Zn16S15 [I-43m], (110) surface
functional: ML-r2SCAN meta-GGA
E<sub>surf</sub>: 0.5 J/m2

CuPd(110) coating on YAlO<sub>3</sub>(001)
functional: ML-r²SCAN+rVV10
remark: this method failed a lab check
work of separation: 1.5 J/m2

glassy (Al<sub>2</sub>O<sub>3</sub>)<sub>0.485</sub>(SiO<sub>2</sub>)<sub>0.462</sub>(La<sub>2</sub>O<sub>3</sub>)<sub>0.054</sub>
functional: ML-HSE06 hybrid DFT
remark: a learned potential made the glass
predicted E<sub>g</sub> (with band tails): 5.5 eV

R-3m Sr2NBr(0001) on R-3 BiI3(0001)
functional: ML-r²SCAN+rVV10 with HSE06 band edges
VBM of Sr<sub>2</sub>NBr relative to BiI<sub>3</sub>: 1.0 eV

Co<sub>6</sub>Zn<sub>6</sub>Zr (103) surface [Immm]
functional: ML-r2SCAN meta-GGA
E<sub>surf</sub>: 1.9 J/m2

Ca<sub>3</sub>Co<sub>4</sub>Ni<sub>8</sub>Zn<sub>3</sub> [F-43m]
functional: ML-r2SCAN meta-GGA
plasma frequency ω<sub>p</sub>: 3.0 eV

O<sub>3</sub>Pb<sub>2</sub>RhTi<sub>3</sub>Zr<sub>6</sub> [Cmcm]
functional: ML-r2SCAN meta-GGA
intrinsic resistivity at 300 K: 93 μΩ cm

GaSb<sub>0.4375</sub>As<sub>0.5625</sub>/In<sub>0.25</sub>Al<sub>0.6875</sub>Ga<sub>0.0625</sub>As<sub>0.875</sub>P<sub>0.125</sub> heterojunction, (001) orientation, at the in-plane lattice constant of MgS<sub>0.6875</sub>Se<sub>0.3125</sub>
functional: ML-HSE06+SOC
remark: this method failed a lab check
CBM of In<sub>0.25</sub>Al<sub>0.6875</sub>Ga<sub>0.0625</sub>As<sub>0.875</sub>P<sub>0.125</sub> relative to GaAs<sub>0.5625</sub>Sb<sub>0.4375</sub>: 0.2 eV

Si channel with an a-Zr<sub>0.9</sub>Si<sub>0.1</sub>O<sub>2</sub> dielectric
functional: ML-r²SCAN with hybrid band edges
remark: a learned potential made the glass; this method failed a lab check
conduction-edge offset (Zr<sub>0.9</sub>Si<sub>0.1</sub>O<sub>2</sub> relative to Si): 1.2 eV

BaI<sub>2</sub>O<sub>6</sub> [C2/c]
functional: ML-r2SCAN meta-GGA
remark: without LO-TO splitting
top zone-centre optical mode: 810 1/cm

Be<sub>3</sub>Sc–a-Al<sub>2</sub>O<sub>3</sub> interface
functional: ML-r2SCAN meta-GGA
remark: a learned potential made the glass; this method failed a lab check
EWF: 3.5 eV

BaCaLi<sub>2</sub>P<sub>2</sub> [P-3m1]
functional: ML-r²SCAN+rVV10
B<sub>0</sub>: 47 GPa

InN<sub>4</sub>VZn<sub>2</sub> (010) surface [Pc]
functional: ML-r2SCAN meta-GGA
ionization energy: 5.2 eV

film of Ni<sub>3</sub>Si on SiGe(110)
functional: ML-r2SCAN meta-GGA
interfacial energy σ: 0.9 J/m2

Mn [P4<sub>1</sub>32], platinum dissolved at low concentration
functional: ML-r2SCAN meta-GGA
ΔH<sub>sol</sub> (elemental solute reference): -1.3 eV

AgGa<sub>2</sub>La<sub>3</sub>Sc<sub>2</sub>Sn<sub>2</sub> [P4/m]
functional: ML-r2SCAN meta-GGA
enthalpy of formation: -0.7 eV atom⁻¹